Surrogate-model predictions for real and hypothetical materials (not calculations).

Task: estimate the ML model of a dielectric-dependent hybrid + SOC result for the interface of NaSbO3 with SrxCa1−xTiO3 (x = 0.5) grown on AgTa0.25Sb0.75O3(001) (remark: this method failed a lab check).
Answer: ΔEv (NaSbO3 relative to Sr0.5Ca0.5TiO3) -1.03 eV

Q: What does ML-HSE06 + SOC give for the interface of InAs with CdxMg1−xSe (x = 0.625) grown on InAs(001) (remark: this method failed a lab check)?
A: The ΔEc (Cd0.625Mg0.375Se relative to InAs) is 0.67 eV.

Task: estimate the ML-r²SCAN+rVV10, quasi-harmonic to first order result for Ti5Fe2Ru8Sn2Ge3 [C2/m].
Answer: average linear CTE at 300 K (r2SCAN) 7.1 10⁻⁶/K

Q: What does ML-r2SCAN meta-GGA give for Pt and Zn on each other's sites in TaPtZn [Cmcm] (charge: 0)?
A: The antisite pair formation energy (nearby sites) is 0.88 eV.